Estimates, from a fitted model

# ML-estimated surface electron affinity [electronvolts]; ML-estimated Debye temperature [K]; ML-estimated enthalpy of formation [eV/atom]; ML-estimated bulk modulus [gigapascals]
Cd2SH3C2N4Cl, 3.14 233 -0.19 28
Yb3Nb2Br19, 5.02 120 -1.5 12
K0.3Zn0.7Ge1.5Al0.5N3, 2.87 583 -0.60 160
OC3N4H5S, 2.78 256 -0.04 10
hexagonal Zn1.7Sn0.3N2 (#186), 3.91 480 -0.08 150
K1.23Cs0.77LiAg3C6N6, 2.56 177 0.02 18
GeH6CI3N, 3.76 156 -0.28 11
Br4Cs3Hg, 1.99 105 -1.7 13